Surrogate-model predictions

When a monoclinic Cu₂SiS₃(010)/trigonal SrZn₂As₂(0001) junction is calculated with ML-r2SCAN+rVV10, the work of interfacial separation is 0.63 J m⁻².

We ran ML-r2SCAN+rVV10 on a Rh(111) coating on Ti-ended 211 MAX-type Ti₂GaC(0001) (remark: this method has passed no lab check, and failed one on pairs that react) and found that its work of separation (WoS) is 6.03 J m⁻².

We ran ML-r2SCAN+rVV10 on a hexagonal TaB₂(0001)/tetragonal WSi₂(110) junction and found that its work of interfacial separation is 5.23 J m⁻².

When an orthorhombic YSi(111)/tetragonal SnO₂(100) junction is calculated with ML-r2SCAN+rVV10 (remark: this method failed a lab check: work of separation), the work of interfacial separation is 2.19 J m⁻².

When a fcc Cu(100)/TaN(112̄0) [P6̄m2] junction is calculated with ML-r2SCAN+rVV10, the work of interfacial separation is 3.1 J m⁻².

When a Rh(111) coating on rock salt-type ZrC(110) is calculated with ML-r2SCAN+rVV10 (remark: this method has passed no lab check, and failed one on pairs that react), the work of separation (WoS) is 4.96 J m⁻².

We ran ML-r2SCAN+rVV10 on a cubic LaTe(100)/hexagonal HfB₂(0001) junction and found that its work of interfacial separation is 2.64 J m⁻².

When Fm-3m Rh(100) on P6/mmm NbAu2(10-11) is calculated with ML-r2SCAN+rVV10, the work of interfacial separation is 4.6 J m⁻².

We ran ML-r2SCAN+rVV10 on a CuPd(110) coating on scheelite-type CaMoO₄(112) (remark: this method failed a lab check: a work of adhesion's change between two substrates) and found that its work of separation (WoS) is 0.78 J m⁻².

We ran ML-r2SCAN+rVV10 on Pmc21 AlGaN2(100) [wurtzite (11-20)] on R-3 MnTiO3(01-12) and found that its work of interfacial separation is 3.17 J m⁻².

When a Sn(100) coating on X2 oxyorthosilicate-type Y₂SiO₅(001) is calculated with ML-r2SCAN+rVV10 (remark: this method failed a lab check: a work of adhesion's change between two substrates), the work of separation (WoS) is 0.64 J m⁻².

We ran ML-r2SCAN+rVV10 on Cmcm YSi(111) on Pnma Ni2Si(100) and found that its work of interfacial separation is 3.24 J m⁻².

When a fcc Al(100)/InSe(0001) [P6₃/mmc] junction is calculated with ML-r2SCAN+rVV10 (remark: this method failed a lab check: work of separation), the work of interfacial separation is 0.27 J m⁻².

We ran ML-r2SCAN+rVV10 on P6/mmm ScB2(10-11) on Fd-3m Si(110) (remark: this method failed a lab check: work of separation) and found that its work of interfacial separation is 2.67 J m⁻².

When Pnnm CrB4(100) on Fd-3m Si(110) is calculated with ML-r2SCAN+rVV10 (remark: this method failed a lab check: work of separation), the work of interfacial separation is 3.67 J m⁻².

We ran ML-r2SCAN+rVV10 on P6/mmm ThIr5(10-10) on P-421m BaTe3(100) (remark: this method failed a lab check: work of separation) and found that its work of interfacial separation is 2.78 J m⁻².

We ran ML-r2SCAN+rVV10 on a rhombohedral LaCuO₃(011̄2)/tetragonal Mo₂B(001) junction and found that its work of interfacial separation is 6.65 J m⁻².

We ran ML-r2SCAN+rVV10 on a tetragonal Mn₂Au(001)/tetragonal CuAu(001) junction and found that its work of interfacial separation is 3.05 J m⁻².

We ran ML-r2SCAN+rVV10 on P63/mmc Re(0001) on Imma BaPbO3(121) (remark: this method failed a lab check: work of separation) and found that its work of interfacial separation is 3.46 J m⁻².

We ran ML-r2SCAN+rVV10 on a hexagonal Pt₂Si₃(0001)/cubic YB₁₂(111) junction and found that its work of interfacial separation is 3.12 J m⁻².

We ran ML-r2SCAN+rVV10 on a rhombohedral Bi(0001)/trigonal TiTe₂(0001) junction and found that its work of interfacial separation is 0.37 J m⁻².

We ran ML-r2SCAN+rVV10 on Pm-3m NbIr3(110) on Pmn21 Ag3PS4(100) (remark: this method failed a lab check: work of separation) and found that its work of interfacial separation is 2.52 J m⁻².

When a cubic DyH₂(111)/hexagonal ScB₂(0001) junction is calculated with ML-r2SCAN+rVV10, the work of interfacial separation is 3.18 J m⁻².

We ran ML-r2SCAN+rVV10 on R-3m Sb(01-15) on Pbam Ru5Si3(010) and found that its work of interfacial separation is 2.4 J m⁻².

We ran ML-r2SCAN+rVV10 on a cubic InAs(110)/antiperovskite Sr₃BiN(110) junction and found that its work of interfacial separation is 0.7 J m⁻².

When a cubic NbC(100)/cubic BaZrO₃(100) junction is calculated with ML-r2SCAN+rVV10 (remark: this method failed a lab check: work of separation), the work of interfacial separation is 1.04 J m⁻².

When a hexagonal NbN(101̄1)/cubic CdF₂(111) junction is calculated with ML-r2SCAN+rVV10 (remark: this method failed a lab check: work of separation), the work of interfacial separation is 2.27 J m⁻².

We ran ML-r2SCAN+rVV10 on a L12 CuAu₃(110)/tetragonal Mo₅Si₃(110) junction and found that its work of interfacial separation is 3.22 J m⁻².

We ran ML-r2SCAN+rVV10 on Ir(111) on Nb2O5(100) (B-type pentoxide structure) (remark: this method failed a lab check: a work of adhesion's change between two substrates) and found that its work of separation (WoS) is 1.26 J m⁻².

We ran ML-r2SCAN+rVV10 on P-62m TaN(10-10) on Pnnm CaBr2(110) (remark: this method failed a lab check: work of separation) and found that its work of interfacial separation is 0.71 J m⁻².

We ran ML-r2SCAN+rVV10 on an AgMg(110) coating on rutile-type MgF₂(100) (remark: this method failed a lab check: a work of adhesion's change between two substrates) and found that its work of separation (WoS) is 0.43 J m⁻².

We ran ML-r2SCAN+rVV10 on an orthorhombic TiSi(210)/orthorhombic W₂C(010) junction and found that its work of interfacial separation is 4.26 J m⁻².